Machine-learning estimates, not calculations

4H-SiC (P6₃mc, no. 186), In hopping between interstitial positions, 1+ charge state by ML-predicted DFT (r2SCAN) → migration barrier 2.23 eV
MgO (Fm-3m), Mn migration by the vacancy mechanism, rock-salt, on Mg's site, paired with a vacancy of Mg, charge 0 by ML-estimated DFT (r2SCAN) → migration barrier 2.58 eV